Estimates, from a fitted model

Columns: ML-estimated formation enthalpy [eV per atom]; ML-estimated Debye temperature Θ_D [K]; ML-estimated incompressibility [GPa]; ML-estimated Young's modulus [GPa]
ScI3 | -1.4 134 13.9 23.5
PtF2 | -1.2 224 106 64
CaGe2AuF9 | -2.6 238 38.4 40.8
FeSeCl | -0.72 216 27.8 41.7
Cs2EuAgBr6 | -1.8 125 21.1 22.1
Nd0.97Ce0.03CoO2.985 | -2.6 463 173 221
Ba0.08Ca0.92O | -3.3 576 108 172
Cu3BSe2 | -0.13 251 82 77